These calculated values have been blurred a little, so none is exact

Q: What does approximate HSE06 give for a complex of Ti on the Ga site and a Zr atom occupying a Ga site in β-Ga2O3?
A: The thermodynamic +2/+1 level above the valence band is 3.04 eV.

Q: What does approximate HSE06 give for C in place of one O atom next to Si substituting for Zr in monoclinic ZrO2 (remark: the host may rearrange around C_O–Si_Zr(+6); C_O–Si_Zr(+6) may not be converged)?
A: The +6/+4 level relative to the VBM is 1.51 eV.